Please note that all values here are machine-learned estimates of the indicated method's results, not actual calculations or measurements. Some random noise has been added.

Surrogate HSE06 hybrid DFT predicts the Eb (neutral pair from neutral constituents, energy released on pairing) for a defect pair of Cl at an interstitial site and Zn at an interstitial site in zinc-blende boron monoarsenide to be 1.3 eV.
System: Sb on Zr's site next to Zn on Zr's site in monoclinic ZrO2 (P21/c); functional: surrogate HSE06 hybrid DFT; pairing energy for neutral pair from neutral constituents (positive = bound): about 4.2 eV.
Density functional theory with surrogate HSE06 hybrid DFT puts the E_b (isolated defects minus complex) for neutral defects for In on Mg's site next to interstitial Zr in MgO (Fm-3m) at 2.0 eV.
The value we adopt for the surrogate r2SCAN meta-GGA relaxed work of separation (impurity left on the energetically preferred surface) of a film of Cd(0001) on rhenium diboride-structured ReB2(10-10) with 0.85 ML of boron at the interface (remark: not checked against measurements) is 1.09 J/m^2.
Our surrogate r2SCAN meta-GGA estimate of the segregation energy (final minus initial energy as the dopant leaves the semiconductor interior for the best interface site) for magnesium on a host lattice site at the NbIr3/Ge(110) interface (remark: an idealized interface) is -2.65 eV.
Estimated E_bind (> 0 is attractive) for neutral pair from neutral constituents for interstitial Hf next to interstitial vanadium in theta-Al2O3 (C2/m) (surrogate HSE06 hybrid DFT): 0.69 eV.
For the pair binding energy for neutral pair from neutral constituents (energy cost of separating the pair) for the Fe interstitial neighboring the Fe interstitial in Si (silicon), the surrogate HSE06 hybrid DFT value is about 1.42 eV.
The pairing energy for neutral pair from neutral constituents (positive means attraction) for Au on Zn's site next to La on Zn's site in zinc-blende ZnS (F-43m), according to surrogate HSE06 hybrid DFT, is about 3.23 eV.
Next is the W(110)/X2 oxyorthosilicate-structured Y2SiO5(-111) junction incorporating chlorine at a dose of 1.2e15 cm^-2 (remark: this method failed a lab check: a work of adhesion's change between two substrates), where surrogate r2SCAN+rVV10 puts the work of separation (relaxed, with the impurity staying on whichever surface gives the lower energy) at 0.97 J/m^2.
Using surrogate r2SCAN+rVV10, we find that the work of separation (relaxed separated slabs minus the joined interface, per unit area, with the impurity on its preferred side) for the Ni(111)/rock salt-structured ZrN(110) interface with hydrogen at a coverage of 0.59 ML (remark: this method has passed no lab check, and failed one on pairs that react) is 2.5 J/m^2.
When substitutional gallium on the Si site at the interface that Si(111) forms with LaSe (relaxed from COD 1539378) (remark: an idealized interface) is treated with surrogate r2SCAN meta-GGA, the dopant segregation energy (best interface site relative to the semiconductor interior, negative if the interface is preferred) is about -1.0 eV.
The neutral-interstitial binding energy obtained with surrogate HSE06 hybrid DFT for a dopant-vacancy complex of composition In3V in Ge after capturing a single aluminum interstitial is 2.8 eV.
